# Learned estimates of DFT results for materials that may not exist

Ni2BaSi (Cmcm, No. 63) | ML-r2SCAN | plasma energy ħω_p 3.8 eV
P63mc AlN(10-10) on F-43m BeTe(100) | ML-r2SCAN+rVV10 with HSE06 band edges | barrier height for holes going from AlN to BeTe -2.4 eV
monolayer ZrNCl on Pb(110) | ML-r2SCAN+rVV10 | unrelaxed separation energy per unit area 0.3 J m-2
ZrFe5In2 (I4/mmm, No. 139) | ML-r2SCAN | plasma energy ħω_p 3.7 eV